Machine-learning estimates, not calculations

vanadium phosphide (10-10) (P6_3/mmc) on RbSmO2 (0001) (R-3m) / surrogate r2SCAN+rVV10 (remark: this method failed a lab check: work of separation) / ideal work of separation (W_sep) 0.39 J/m²
germanium (111) (Fd-3m) on potassium tetrachloropalladate(II) (100) (P4/mmm) / surrogate r2SCAN+rVV10 / ideal work of separation (W_sep) 0.28 J/m²
Pnma PtSi(101) on P63/mmc Nb2GaC(0001) / surrogate r2SCAN+rVV10 / ideal work of separation (W_sep) 4.4 J/m²
calcium (110) (Fm-3m) on osmium diantimonide (110) (Pnnm) / surrogate r2SCAN+rVV10 (remark: this method failed a lab check: work of separation) / ideal work of separation (W_sep) 2.11 J/m²
silver (110) (Fm-3m) on ScNi2 (111) (Fd-3m) / surrogate r2SCAN+rVV10 / ideal work of separation (W_sep) 2.83 J/m²
yttrium fluoride (111) (β-YF3 type)/calcium (001) interface / surrogate r2SCAN+rVV10 (remark: this method failed a lab check: a work of adhesion's change between two substrates) / separation work 1.01 J/m²
sodium chloride (100) (Fm-3m) on beryllium telluride (110) (F-43m) / surrogate r2SCAN+rVV10 / ideal work of separation (W_sep) 0.2 J/m²
niobium ditelluride (20-1) (C2/m) on nickel antimonide (10-11) (P6_3/mmc) / surrogate r2SCAN+rVV10 / ideal work of separation (W_sep) 1.12 J/m²
molybdenum dioxide (10-1) (P2_1/c) on nickel subsulfide (21-31) (R32) / surrogate r2SCAN+rVV10 / ideal work of separation (W_sep) 0.44 J/m²
Y3TaO7 (100) (C222_1) on Na2PtO2 (001) (Immm) / surrogate r2SCAN+rVV10 / ideal work of separation (W_sep) 1.6 J/m²
Fm-3m LaBi(100) on Pnma PdSi(101) / surrogate r2SCAN+rVV10 / ideal work of separation (W_sep) 1.51 J/m²
tantalum nitride (100) (Fm-3m) on RbLuS2 (10-11) (R-3m) / surrogate r2SCAN+rVV10 (remark: this method failed a lab check: work of separation) / ideal work of separation (W_sep) 0.59 J/m²
FeAl3Si2 (001) (Pbcn) on ThGe (100) (Fm-3m) / surrogate r2SCAN+rVV10 / ideal work of separation (W_sep) 2.64 J/m²
thorium (111) (Fm-3m) on V8N (100) (P4_2/mnm) / surrogate r2SCAN+rVV10 / ideal work of separation (W_sep) 3.47 J/m²
protactinium nitride (100) (Fm-3m) on gadolinium vanadate (110) (I4_1/amd) / surrogate r2SCAN+rVV10 (remark: this method failed a lab check: work of separation) / ideal work of separation (W_sep) 1.9 J/m²
gold (100) (Fm-3m) on magnesium antimonate (100) (P4_2/mnm) / surrogate r2SCAN+rVV10 (remark: this method failed a lab check: work of separation) / ideal work of separation (W_sep) 0.82 J/m²